ML-r2SCAN+rVV10 predicts that CePr3Sb4As3 in P-6 has a formation energy of -1.22 eV per atom.
ML-r2SCAN+rVV10 with HSE06 band edges predicts that NiPS3(001) covered by Sr2Si(010) has a valence offset (film less substrate) of 1.66 eV.